Machine-learning estimates for real and hypothetical materials (not simulated directly)

Compound; Symmetry; Functional; Heat of formation [eV per atom]
CoTeF; Pmmn; ML-r2SCAN+rVV10; -0.9